Q: What does ML-HSE06 + spin-orbit coupling give for Ge0.96875Sn0.03125/Si0.25Ge0.75 on Si0.75Ge0.25(001) (remark: this method failed a lab check)?
A: The VBO (first layer relative to the second layer) is 0.34 eV.

Q: What does ML-HSE06 + spin-orbit coupling give for In0.875Al0.125P/In0.75Ga0.25As on InP(001) (remark: this method failed a lab check)?
A: The VBO (first layer relative to the second layer) is -0.54 eV.

Q: What does ML-HSE06 + spin-orbit coupling give for the interface of InAlAs (In content 75%) with GaAsSb (Sb content 87.5%), (110) orientation, at the in-plane lattice constant of GaAs (remark: this method failed a lab check)?
A: The VBO (first layer relative to the second layer) is -0.86 eV.

Task: estimate the ML-HSE06 + spin-orbit coupling result for the interface of InAlAs (In content 81.25%) with cadmium selenide, (001) orientation, at the in-plane lattice constant of AlAs0.3125Sb0.6875 (remark: this method failed a lab check).
Answer: VBO (first layer relative to the second layer) 0.69 eV